Every entry in this file is a machine-learned estimate of what the listed functional would return, not a calculated or measured result. Some random noise has been added.

For the binding energy (neutral pair relative to its separate neutral parts, positive if bound) of a single Sc interstitial and the O-on-Si substitution in adjacent positions in the SiGe (F-43m) lattice, estimated HSE06 yields 2.73 eV.
Density functional theory with estimated HSE06 puts the trapping energy (energy released when the neutral cluster binds one more neutral interstitial) for one C atom in an interstitial position added to a complex of one vacancy and four Ge on adjoining lattice sites in silicon at about 5.2 eV.
For Si containing Br on the Si sublattice and the Br-on-Si substitution as nearest neighbours, estimated HSE06 gives the neutral complex binding energy as 2.90 eV.
Entry for the first-neighbour pair formed by the Au-on-Si substitution and a single Br atom replacing Si in SiGe, ordered as zinc blende (the real alloy is random): estimated HSE06 pair binding energy (energy of the isolated neutral defects minus that of the neutral pair) = 1.3 eV.
System: Pt substituting for Si immediately neighbouring one Li atom in place of a host Si atom in SiGe; functional: estimated HSE06; pairing energy (isolated neutral defects minus neutral pair, positive if bound): 0.8 eV.
Density functional theory with estimated HSE06 puts the pair stabilization energy (energy saved by combining two neutral defects into a neutral complex) for the first-neighbour pair formed by interstitial H and an extra Ni atom between lattice sites in silicon at about 1.3 eV.
The entry for a pair of adjacent defects in silicon comprising Sr on the Si sublattice and Ba occupying one Si site records the estimated HSE06 neutral-pair binding energy as about 2.24 eV.
Within the estimated HSE06 approximation, the binding energy for SiGe, ordered as zinc blende (the real alloy is random) with the Na_Si substitutional defect sitting right next to substitutional Zn on the Ge site (remark: all defects neutral) takes the value about 1.9 eV.
Estimated HSE06 predicts the binding energy (energy released when two neutral defects form a neutral pair) for Be on the Ge sublattice adjacent to interstitial C in SiGe, ordered as zinc blende (the real alloy is random) to be about 2.34 eV.
The estimated HSE06 data give the defect-defect binding energy for one Ni atom in place of a host Ge atom as a nearest neighbour of the Ba-on-Si substitution in SiGe, ordered as zinc blende (the real alloy is random) (remark: all defects neutral) as about 1.6 eV.
Estimated HSE06 stepwise interstitial binding energy for interstitial Pd attached to the AsV cluster in germanium (remark: all defects neutral): 3.2 eV.
The entry for the Cl_i defect added to a vacancy with four S on neighbouring lattice sites in Si records the estimated HSE06 trapping energy (energy released when the neutral cluster binds one more neutral interstitial) as 2.31 eV.
For the total association energy (energy released when the vacancy and all dopants come together, all species neutral) for the dopant-decorated vacancy BiSV in germanium, the estimated HSE06 value is about 4.1 eV.
For the incremental interstitial binding energy for an extra H atom between lattice sites added to a vacancy decorated with four Al on adjacent substitutional sites in Si (Fd-3m) (remark: all defects neutral), the estimated HSE06 value is 1.9 eV.
The estimated HSE06 number for the pairing energy (isolated neutral defects minus neutral pair, positive if bound) of a complex of the Al-on-Si substitution and an empty Ge lattice site at nearest-neighbour separation in SiGe, ordered as zinc blende (the real alloy is random) is 1.0 eV.
For reference, the estimated HSE06 neutral binding energy (referenced to the two isolated neutral defects, positive if pairing is favoured) for the B-on-Si substitution paired with an interstitial H atom at nearest-neighbour distance in SiGe is 1.70 eV.
System: the GaBeV complex in germanium; functional: estimated HSE06; total binding energy (neutral cluster relative to all its separate neutral parts, positive if bound): 1.4 eV.
The predicted pair binding energy (energy of the isolated neutral defects minus that of the neutral pair) for the nearest-neighbour configuration of an interstitial S atom and Zn substituting for Ge in SiGe, ordered as zinc blende (the real alloy is random), using estimated HSE06, is 1.5 eV.
